{"formula": "orthorhombic IrGeO₄", "sg": "Cmmm", "case": "Ge antisite on the Ir site, in the growth environment that most promotes this defect", "xc": "ML-r2SCAN with HSE06 band edges", "remark": "further charges may be stable", "formation energy E_f of the defect with charge +1 for a Fermi level at the top of the valence band [eV]": 0.37}
{"formula": "PtP2O6", "sg": "Pmna", "case": "N on O's site, in the growth that favours it most", "xc": "ML-r2SCAN with HSE06 band edges", "remark": "further charges may be stable", "formation energy E_f of the defect with charge +1 for a Fermi level at the top of the valence band [eV]": 3.00}
{"formula": "monoclinic Ge₂SiAs₃", "sg": "C2/m", "case": "H interstitial, in the growth environment that most promotes this defect", "xc": "ML-r2SCAN+rVV10 with HSE06 band edges", "remark": "further charges may be stable", "formation energy E_f of the defect with charge +1 for a Fermi level at the top of the valence band [eV]": 1.21}
{"formula": "orthorhombic ordered Sb₂Se₁.₅S₁.₅", "sg": "Pmc2₁", "case": "P substituting for S, in the growth environment that most promotes this defect", "xc": "ML-r2SCAN+rVV10 with HSE06 band edges", "remark": "further charges may be stable", "formation energy E_f of the defect with charge +1 for a Fermi level at the top of the valence band [eV]": 0.67}
{"formula": "Ba4Sb6O19", "sg": "I23", "case": "interstitial H, in the growth that favours it most", "xc": "ML-r2SCAN with HSE06 band edges", "remark": "further charges may be stable", "formation energy E_f of the defect with charge +1 for a Fermi level at the top of the valence band [eV]": -2.13}
{"formula": "langasite-type Ca₃Al₃NbSi₂O₁₄", "case": "vanadium substituting for Nb, in the growth environment that most promotes this defect", "xc": "ML-r2SCAN with HSE06 band edges", "remark": "further charges may be stable", "formation energy E_f of the defect with charge +1 for a Fermi level at the top of the valence band [eV]": -0.89}
{"formula": "InAlP2", "sg": "R3m", "case": "P on Al's site, in the growth that favours it most", "xc": "ML-r2SCAN+rVV10 with HSE06 band edges", "remark": "further charges may be stable", "formation energy E_f of the defect with charge +1 for a Fermi level at the top of the valence band [eV]": 0.97}
{"formula": "trigonal KLa₁₀InS₂₁", "sg": "P3₁12", "case": "F substituting for S, in the growth environment that most promotes this defect", "xc": "ML-r2SCAN+rVV10 with HSE06 band edges", "remark": "further charges may be stable", "formation energy E_f of the defect with charge +1 for a Fermi level at the top of the valence band [eV]": -0.12}
{"formula": "triclinic BaMgP₂O₇", "sg": "P1̄", "case": "Mg vacancy, in the growth environment that most promotes this defect", "xc": "ML-r2SCAN with HSE06 band edges", "remark": "further charges may be stable", "formation energy E_f of the defect with charge +1 for a Fermi level at the top of the valence band [eV]": 3.47}
{"formula": "Nb3In3S2O14", "sg": "P21", "case": "interstitial In, in the growth that favours it most", "xc": "ML-r2SCAN with HSE06 band edges", "remark": "further charges may be stable", "formation energy E_f of the defect with charge +1 for a Fermi level at the top of the valence band [eV]": -0.43}
{"formula": "triclinic Ba(AsF₆)F", "sg": "P1̄", "case": "Tb substituting for Ba, in the growth environment that most promotes this defect", "xc": "ML-r2SCAN with HSE06 band edges", "remark": "further charges may be stable", "formation energy E_f of the defect with charge +1 for a Fermi level at the top of the valence band [eV]": -2.04}
{"formula": "cubic Si₃P₄", "sg": "P4̄3m", "case": "As substituting for Si, in the growth environment that most promotes this defect", "xc": "ML-r2SCAN with HSE06 band edges", "remark": "further charges may be stable", "formation energy E_f of the defect with charge +1 for a Fermi level at the top of the valence band [eV]": 0.42}
{"formula": "MgCN2", "sg": "R-3m", "case": "Al on Mg's site, in the growth that favours it most", "xc": "ML-r2SCAN with HSE06 band edges", "remark": "further charges may be stable", "formation energy E_f of the defect with charge +1 for a Fermi level at the top of the valence band [eV]": -0.58}
{"formula": "LaTa3O9", "sg": "Pnma", "case": "Cl on O's site, in the growth that favours it most", "xc": "ML-r2SCAN with HSE06 band edges", "remark": "further charges may be stable", "formation energy E_f of the defect with charge +1 for a Fermi level at the top of the valence band [eV]": -1.51}
{"formula": "cubic Tm₂Si₂O₇", "sg": "Fd3̄m", "case": "Si vacancy, in the growth environment that most promotes this defect", "xc": "ML-r2SCAN with HSE06 band edges", "remark": "further charges may be stable", "formation energy E_f of the defect with charge +1 for a Fermi level at the top of the valence band [eV]": 5.75}
{"formula": "monoclinic SrMgAs₃O₂N₅", "sg": "P2₁/c", "case": "Cr substituting for Mg, in the growth environment that most promotes this defect", "xc": "ML-r2SCAN with HSE06 band edges", "remark": "further charges may be stable", "formation energy E_f of the defect with charge +1 for a Fermi level at the top of the valence band [eV]": -0.48}